ML-r²SCAN+U predicts that Cl5MnS (Pnma) has a largest spin moment within a sphere of 3.81 μB.

ML-DFT (r2SCAN) predicts that CoNiZn6 (Pmm2) has a largest spin moment within a sphere of 1.52 μB.